Estimated by a model fitted to DFT

With estimated HSE06, we obtain for the first-neighbour pair formed by the Hf_O substitutional defect and Te at a site normally held by O in o-HfO2 [Pca21] a pair binding energy at total charge +8 of -0.44 eV.